Surrogate-model predictions

Task: estimate the ML-estimated r2SCAN result for interstitial Sn atoms in charge state +4 in GaAs (zinc-blende).
Answer: diffusion barrier 1.8 eV

Task: estimate the estimated HSE06 result for the 0 state of the Fe_C-V_C pair in SiC (space group P63mc) (4H).
Answer: migration barrier 4.78 eV

Q: What does ML-HSE06 give for Ti in interstitial configuration, q = +4 in zinc-blende ZnS?
A: The diffusion barrier is 1.86 eV.

Task: estimate the ML-estimated r2SCAN result for C in interstitial configuration with charge +2 in Al2O3 (space group R-3c) (corundum).
Answer: kinetic barrier to long-range diffusion 2.96 eV

Task: estimate the ML-HSE06 result for Ta interstitial, q = +3 in In2O3 (bixbyite).
Answer: migration energy 1.77 eV

Task: estimate the surrogate r2SCAN result for vacancy-mediated As diffusion in Y2O3 (space group Ia-3) (bixbyite, on Y's site, paired with a vacancy of Y, charge -3).
Answer: rate-limiting migration barrier 2.45 eV

Q: What does ML-r2SCAN give for Cu(i) in charge state +2 in SiO2 (space group P3221) (α-quartz)?
A: The rate-limiting migration barrier is 0.23 eV.

Task: estimate the ML-predicted HSE06 result for C_i(0) in Si2N2O (orthorhombic).
Answer: kinetic barrier to long-range diffusion 1.99 eV